Machine-learning estimates for real and hypothetical materials (not first-principles results)

AuHf<sub>4</sub>S<sub>8</sub> in F-43m, Hf–S antisite pair, charge: 0 / ML-r2SCAN+rVV10 / formation energy of a close antisite pair 7.45 eV
FeAl<sub>10</sub> in Fd-3m, Al–Fe antisite pair, charge: 0 / ML-DFT (r2SCAN) / formation energy of a close antisite pair 1.65 eV
Ta<sub>3</sub>Te<sub>2</sub> in P-3m1, Ta–Te antisite pair, charge: 0 / ML-DFT (r2SCAN) / formation energy of a close antisite pair 3.33 eV
Sr5W3O14 in Cc, Sr and W on each other's sites, charge: 0 / ML-DFT (r2SCAN) / formation energy of a close antisite pair 4.54 eV
La<sub>2</sub>MgNbO<sub>6</sub> in R-3, Mg–La antisite pair, charge: 0 / ML-DFT (r2SCAN) / formation energy of a close antisite pair 2.50 eV
Ta<sub>11</sub>W<sub>5</sub>Pb in P4/nmm, W–Ta antisite pair, charge: 0 / ML-DFT (r2SCAN) / formation energy of a close antisite pair -0.23 eV
BrRu<sub>3</sub> in Pm-3m, Br–Ru antisite pair, charge: 0 / ML-DFT (r2SCAN) / formation energy of a close antisite pair 2.80 eV
Bi2MnSbO8 in Cmmm, Sb and Bi on each other's sites, charge: 0 / ML-r2SCAN+U / formation energy of a close antisite pair -0.17 eV
Sr<sub>3</sub>Sb<sub>2</sub>O in Pbam, Sr–Sb antisite pair, charge: 0 / ML-r2SCAN+rVV10 / formation energy of a close antisite pair 4.53 eV
La<sub>6</sub>Mg<sub>23</sub>Sb in Fm-3m, La–Mg antisite pair, charge: 0 / ML-DFT (r2SCAN) / formation energy of a close antisite pair 1.72 eV
Li<sub>3</sub>Bi<sub>3</sub>B<sub>4</sub>S<sub>12</sub> in C2/c, Bi–Li antisite pair, charge: 0 / ML-r2SCAN+rVV10 / formation energy of a close antisite pair 1.11 eV
τ-Zr<sub>2</sub>Co<sub>21</sub>B<sub>6</sub>, Co–Zr antisite pair, charge: 0 / ML-DFT (r2SCAN) / formation energy of a close antisite pair 0.28 eV
K3LiCu4Ge2S8 in C2/m, Ge and Cu on each other's sites, charge: 0 / ML-r2SCAN+rVV10 / formation energy of a close antisite pair 1.73 eV
Ta<sub>2</sub>CrAsO in Cm, As–Cr antisite pair, charge: 0 / ML-DFT (r2SCAN) / formation energy of a close antisite pair 2.82 eV
Nb<sub>3</sub>WC<sub>4</sub> in Pm-3m, C–Nb antisite pair, charge: 0 / ML-DFT (r2SCAN) / formation energy of a close antisite pair 12.19 eV
KTlGeTe<sub>5</sub> in I4/mcm, Tl–K antisite pair, charge: 0 / ML-DFT (r2SCAN) / formation energy of a close antisite pair 0.37 eV
MgPd<sub>2</sub>In<sub>4</sub> in Pmmn, In–Pd antisite pair, charge: 0 / ML-DFT (r2SCAN) / formation energy of a close antisite pair 1.18 eV
Au<sub>7</sub>Se<sub>4</sub> in P2<sub>1</sub>2<sub>1</sub>2, Au–Se antisite pair, charge: 0 / ML-DFT (r2SCAN) / formation energy of a close antisite pair 1.12 eV
Cu<sub>2</sub>HgIn<sub>2</sub>S<sub>5</sub> in Cm, Cu–Hg antisite pair, charge: 0 / ML-DFT (r2SCAN) / formation energy of a close antisite pair 0.04 eV
SnPdP in P-62m, Sn–Pd antisite pair, charge: 0 / ML-DFT (r2SCAN) / formation energy of a close antisite pair 1.36 eV
LaTiZn6B3O14 in C2, La and Ti on each other's sites, charge: 0 / ML-DFT (r2SCAN) / formation energy of a close antisite pair 2.76 eV
NiRuGaAl in F-43m, Ga and Ru on each other's sites, charge: 0 / ML-DFT (r2SCAN) / formation energy of a close antisite pair 1.84 eV
Ga<sub>8</sub>As<sub>7</sub>Sb in F-43m, As–Ga antisite pair, charge: 0 / ML-DFT (r2SCAN) / formation energy of a close antisite pair 2.91 eV
CuInS<sub>2</sub> in P3m1, In–S antisite pair, charge: 0 / ML-DFT (r2SCAN) / formation energy of a close antisite pair 3.61 eV
CaYZn<sub>3</sub> in Cmcm, Ca–Zn antisite pair, charge: 0 / ML-DFT (r2SCAN) / formation energy of a close antisite pair 1.59 eV
Y2RuO5 in I4/m, Ru and Y on each other's sites, charge: 0 / ML-DFT (r2SCAN) / formation energy of a close antisite pair 2.91 eV
Ti<sub>4</sub>Co<sub>4</sub>RhAu<sub>3</sub> in P2/m, Co–Au antisite pair, charge: 0 / ML-DFT (r2SCAN) / formation energy of a close antisite pair 0.01 eV
Sr<sub>3</sub>Gd<sub>2</sub>Si<sub>3</sub>O<sub>12</sub> in Ia-3d, Sr–Gd antisite pair, charge: 0 / ML-DFT (r2SCAN) / formation energy of a close antisite pair 1.48 eV
CuGe<sub>2</sub>SiAs<sub>4</sub> in Fmm2, Si–As antisite pair, charge: 0 / ML-DFT (r2SCAN) / formation energy of a close antisite pair 0.50 eV
Sr<sub>8</sub>MgAl<sub>7</sub>Au<sub>8</sub> in Pnnm, Au–Al antisite pair, charge: 0 / ML-DFT (r2SCAN) / formation energy of a close antisite pair 0.59 eV
Mg<sub>4</sub>TeSe<sub>3</sub> in P-43m, Te–Mg antisite pair, charge: 0 / ML-r2SCAN+rVV10 / formation energy of a close antisite pair 5.72 eV
Mo<sub>3</sub>Ga<sub>2</sub>B<sub>4</sub> in Immm, Mo–B antisite pair, charge: 0 / ML-DFT (r2SCAN) / formation energy of a close antisite pair 4.42 eV